## SrCaBe4Al4N8 (P4/m, tetragonal)
ML-DFT (r2SCAN) results
density: 3.54 g/cm³